Predictions of a model fitted to DFT for known or invented materials.

| Formula | Symmetry | Theory | Remark | Result |
|---|---|---|---|---|
| HfLu2O4Se | P4/mmm, No. 123 | ML-r2SCAN | - | bulk modulus B 139 GPa |
| As2MoO8 | Cmm2, No. 35 | ML-r2SCAN+rVV10 | - | estimated band-gap energy 1.32 eV |
| amorphous In30Sn28Ga23C19 oxide | - | ML-r2SCAN | a learned potential made the glass | static dielectric constant ε0 12.9 |
| RhTe2–single-layer SnSe interface | - | ML-r2SCAN+rVV10 with HSE06 band edges | this method failed a lab check | electron injection barrier 1.31 eV |
| Te43S32Zr25 glass | - | ML-r2SCAN with HSE06's shift | a learned potential made the glass; this method failed a lab check | estimated Tauc optical gap 1.13 eV |
| In0.3125Al0.6875As0.75Sb0.25–AlAs heterointerface, strained to GaAs (001) | - | ML-HSE06 + spin-orbit coupling | this method failed a lab check | valence band discontinuity ΔEv (positive if higher in In0.3125Al0.6875As0.75Sb0.25) 0.80 eV |
| Fe2Hf3Li4 | P-62m, No. 189 | ML-PBEsol + spin-orbit coupling | - | electron-phonon resistivity at 300 K 77 μΩ·cm |
| crystalline Ti on amorphous ZrO2 with 7 O/nm² between them | - | ML-r2SCAN | a learned potential made the glass; this method failed a lab check | effective work function 3.60 eV |